Machine-learning estimates, not calculations

crystal & symmetry & system & method & remark & result \\
\hline
wurtzite GaN & P63mc & Ti on Ga's site next to interstitial vanadium (V, which isn't a vacancy) & ML-HSE & shallow levels aren't counted & transition level above valence band (+3/+2) 1.38 eV \\
ferroelectric orthorhombic hafnium oxide & - & arsenic dopant on an oxygen site neighboring an yttrium dopant on a hafnium site (AsO–YHf) & surrogate HSE & - & binding energy (positive if they attract) (As_O(+3) + Y_Hf(-1) → As_O–Y_Hf(+2)) 0.77 eV \\
2H-molybdenum disulfide & P63/mmc & indium dopant on a molybdenum site neighboring the chromium interstitial (In_Mo–Cr_i) & estimated HSE & - & binding energy (positive if they attract) (In_Mo(-2) + Cr_i(+2) → In_Mo–Cr_i(0)) 1.89 eV \\
c-boron nitride & - & indium dopant on a boron site neighboring a vacant boron site (InB–VB) & estimated HSE & shallow levels aren't counted & transition level above valence band (+1/0) 0.61 eV \\